Properties predicted by machine learning for materials that may not exist.

crystal; functional; interfacial energy [J m⁻²]
Hf5Sn3 contact to In2AsP (110); ML-DFT-r2SCAN; -0.2
Pt2Si on ZnSe(001); ML-DFT-r2SCAN; 1.2